interface of indium antimonide with Ga0.0625Al0.9375N on GaN(0001)
functional: ML-HSE06 + spin-orbit coupling
remark: this method failed a lab check
electron barrier from the first layer into the second: 1.49 eV

Al3Pd2FeTi3 (space group P-62m, #189)
functional: ML-r²SCAN
phonon-limited resistivity at 300 K: 90 μΩ cm

Ti3SnO8 (space group C222), F on O's site
functional: ML-r2SCAN with HSE06 band edges
remark: further charges may be stable
transition level above valence band (+1/0): 3.70 eV

ScCuKS3 (space group Cmcm, #63)
functional: ML-HSE
estimated band gap: 0.00 eV

P63/mmc Ti2AlC(0001) on C2/m As2Te3(001)
functional: ML-r2SCAN+rVV10
remark: this method failed a lab check
work of separation: 3.47 J/m²

Mo3Na2Se4 (space group P-1, #2)
functional: ML-r2SCAN and HSE06
electronic permittivity: 9.0

CuCo2Fe3 (space group C2/c, #15)
functional: ML-GGA-PBEsol
phonon-limited resistivity at 300 K: 4.03 μΩ cm

amorphous Mo73La27 oxide
functional: ML-r²SCAN
remark: a learned potential made the glass
static dielectric constant: 14.4